Machine-learning estimates, not calculations

surrogate HSE06 gives Hf_O-Vac_O in m-HfO₂ a pair binding energy (Hf_O′′ + Vac_O′ ⇌ (Hf_O–Vac_O)′′′, isolated defects minus complex) of 1.49 eV.
ML-predicted HSE06 gives Fe_Ga-Fᵢ in β-Ga₂O₃ a pair binding energy (Fe_Ga× + Fᵢ× ⇌ (Fe_Ga–Fᵢ)×, isolated defects minus complex) of 0.28 eV.
estimated HSE06 predicts that Be_Si-Nᵢ in 4H-SiC has a pair binding energy (neutral defects, isolated defects minus complex) of 3.46 eV.
ML-predicted HSE06 predicts that vanadium (V, which isn't a vacancy) on Ge's site next to interstitial Li in diamond-cubic Ge (space group Fd-3m) has a pair binding energy (vanadium_Ge• + Liᵢ• ⇌ (vanadium_Ge–Liᵢ)••, isolated defects minus complex) of -0.08 eV.
estimated HSE06 predicts that Na_Al-Sr_Al in α-Al₂O₃ (space group R3̄c) has a pair binding energy (neutral defects, isolated defects minus complex) of 1.54 eV.
ML-HSE06 predicts that As_Ga-Be_Ga in zinc-blende GaAs has a pair binding energy (As_Ga× + Be_Ga′ ⇌ (As_Ga–Be_Ga)′, isolated defects minus complex) of 0.07 eV.
ML-HSE06 gives Al_Ga-Ga_Sb in zinc-blende GaSb (space group F4̄3m) a pair binding energy (E_F at midgap, isolated defects minus complex) of 0.06 eV.
estimated HSE06 gives In_Ga-W_Ga in wurtzite GaN (space group P6₃mc) a pair binding energy (In_Ga× + W_Ga• ⇌ (In_Ga–W_Ga)•, isolated defects minus complex) of 0.06 eV.
surrogate HSE06 gives C_O-Liᵢ in α-quartz SiO₂ a pair binding energy (C_O× + Liᵢ• ⇌ (C_O–Liᵢ)•, isolated defects minus complex) of -0.04 eV.
ML-estimated HSE06 predicts that Si_Al-Ta_Al in wurtzite AlN has a pair binding energy (Si_Al• + Ta_Al× ⇌ (Si_Al–Ta_Al)•, isolated defects minus complex) of 0.21 eV.
ML-predicted HSE06 predicts that Ge_C-Crᵢ in C (space group Fd3̄m) has a pair binding energy (Ge_C× + Crᵢ′ ⇌ (Ge_C–Crᵢ)′, isolated defects minus complex) of 1 eV.
estimated HSE06 gives W_Hf-Vac_Hf in ordered Hf₀.₅Zr₀.₅O₂ (space group Pc) (an ordered alloy) a pair binding energy (Fermi level at the host's own trapped hole's level, isolated defects minus complex) of 0.22 eV.
ML-estimated HSE06 predicts that P on O's site next to Zr on Zn's site in wurtzite ZnO (space group P63mc) has a pair binding energy (neutral defects, isolated defects minus complex) of 2.3 eV.
surrogate HSE06 gives Zn_Si-Mnᵢ in diamond cubic Si a pair binding energy (neutral defects, isolated defects minus complex) of 2.65 eV.
estimated HSE06 gives F_P-Ga_P in cubic InP (space group F4̄3m) a pair binding energy (neutral defects, isolated defects minus complex) of 1.59 eV.
surrogate HSE06 gives Mg on B's site next to interstitial Li in h-BN (space group P63/mmc) a pair binding energy (neutral defects, isolated defects minus complex) of 5.51 eV.